crystal; space group; functional; result
TlSeF5; R3, No. 146; ML-HSE06; ion-clamped dielectric constant 2.53
film of Os(0001) on B-type pentoxide-type Nb2O5(100); -; ML-r²SCAN+rVV10 with HSE06 band edges; barrier height Φ_Bn 0.87 eV